Estimated by a model fitted to DFT

The B_Si-Se_C complex in 4H-SiC was studied in ML-HSE06, where its binding energy (Fermi level at the valence band's top) equals 1.92 eV. Within surrogate HSE06, one Cu atom in an interstitial position with Cu at an interstitial site as its nearest neighbour in diamond cubic Si (space group Fd-3m) is found to have a binding energy (positive if they attract) (between neutral defects) of 0.63 eV. Within ML-HSE06, Al on Ga's site next to interstitial Mn in wurtzite GaN (space group P63mc) is found to have a Fermi-level-dependent binding energy at the conduction band's bottom of 0.06 eV. Within ML-predicted HSE06, the first-neighbour pair formed by Te occupying one O site and one Fe atom in place of a host Hf atom in monoclinic HfO2 is found to have a binding energy (positive if they attract) (Fe_Hf(-2) + Te_O(0) → Fe_Hf–Te_O(-2)) of 1.2 eV. Within surrogate HSE06, the Se_O-Cr_i complex in theta-Al2O3 (space group C2/m) (remark: shallow levels aren't counted) is found to have a +3/+2 ionization level above the VBM of 0.97 eV. Interstitial Mn next to one W atom in place of a host Ga atom in InGaZnO4 (space group P2/m) (an ordered alloy) was studied in ML-estimated HSE06 (remark: shallow levels aren't counted), where its transition level above valence band (+5/+4) equals 1.34 eV.